ML-r²SCAN+rVV10 gives a hexagonal WN(0001)/orthorhombic PdP2O6(210) stack (remark: this method failed a lab check) an interface separation energy of 2.74 J m-2.
ML-r²SCAN+rVV10 gives Fm-3m HfO2(111) on P63mc CdSe(0001)A, fit 2 (remark: this method failed a lab check) an interface separation energy of 0.53 J m-2.
ML-r²SCAN+rVV10 predicts that a WC-type MoP(10-10)/orthorhombic ScGe2(010) stack, lattice match 3 (remark: this method failed a lab check) has an interface separation energy of 2.60 J m-2.
ML-r²SCAN+rVV10 gives Fm-3m MnSe(100) on Pm-3m CsPbBr3(100) (remark: this method failed a lab check) an interface separation energy of 0.50 J m-2.
ML-r²SCAN+rVV10 gives a hexagonal Dy(0001)/rhombohedral PdCoO2(0001) stack, lattice match 2 (remark: this method failed a lab check) an interface separation energy of 5.90 J m-2.
ML-r²SCAN+rVV10 gives a tetragonal CdZnTe2(100) [zincblende (110)]/orthorhombic GeS(001) stack (remark: this method failed a lab check) an interface separation energy of 0.23 J m-2.
ML-r²SCAN+rVV10 predicts that an orthorhombic Zr2Se(010)/monoclinic LaTaO4(001) stack, lattice match 2 (remark: this method failed a lab check) has an interface separation energy of 1.86 J m-2.
ML-r²SCAN+rVV10 predicts that an orthorhombic Pd3Te2(010)/tetragonal Bi2O2Se(103) stack (remark: this method failed a lab check) has an interface separation energy of 0.91 J m-2.